{"compound": "Ca₇La₄Al₃Ga₅Si₆", "space_group": "P3m1", "method": "ML-r2SCAN meta-GGA", "compression modulus [GPa]": 57}
{"compound": "Ag₂MgSiTe₄", "space_group": "I4̄2m", "system": "N substituting for Te", "method": "an ML model of the study of a defect (r2SCAN+rVV10, against HSE06's band edges)", "remark": "further charges may be stable", "E_form (mid-gap Fermi level, growth conditions favoring the defect) [eV]": 2.91}
{"compound": "TiSn₂GeO₆", "space_group": "R3m", "system": "Ru at an interstitial site", "method": "an ML model of the study of a defect (r2SCAN, against HSE06's band edges, with one trapped carrier's self-interaction removed)", "remark": "further charges may be stable", "E_form (mid-gap Fermi level, growth conditions favoring the defect) [eV]": 3.72}
{"compound": "Cr2FeB2", "space_group": "P4/mbm", "method": "ML-r2SCAN meta-GGA", "intrinsic resistivity at 300 K [μΩ cm]": 40.0}
{"compound": "K3Na(TeO4)2", "space_group": "P-3m1", "method": "ML-r2SCAN meta-GGA", "ion-clamped dielectric constant": 2.59}
{"compound": "amorphous Si-Se-S-Sb (41 at.% Se, 7 at.% S and 5 at.% Sb, balance Si)", "method": "ML-HSE06 hybrid DFT", "remark": "a learned potential made the glass", "estimated band gap excluding tail states [eV]": 2.30}
{"compound": "La2WO4(SiO3)2", "space_group": "C2/c", "method": "ML-r2SCAN+rVV10", "compression modulus [GPa]": 98}
{"compound": "ZnNiRh₂O₅", "space_group": "Pccm", "system": "300 K", "method": "ML-r2SCAN+U", "κ_lat without phonon-isotope scattering [W/(m K)]": 32.1}
{"compound": "film of NbPtSi on Si (111), with segregated P", "method": "ML-r2SCAN meta-GGA", "interface energy [J/m2]": 0.81}
{"compound": "HfSc₄Ag₃BiTe₈S₃", "space_group": "P2/c", "method": "ML-r2SCAN meta-GGA", "hole mass [m0]": 0.33}
{"compound": "Mg₂GeS₄", "space_group": "Pnma", "system": "Ge on the Mg site", "method": "ML-DD-RSH-CAM", "remark": "further charges may be stable", "(+1/0) charge transition level above the VBM [eV]": 1.70}
{"compound": "In0.375Ga0.625As0.75P0.25/Al0.375Ga0.625P on In0.1875Al0.8125P(001)", "method": "ML-HSE06+SOC", "remark": "this method failed a lab check", "valence band discontinuity ΔEv (positive if higher in In₀.₃₇₅Ga₀.₆₂₅As₀.₇₅P₀.₂₅) [eV]": 0.75}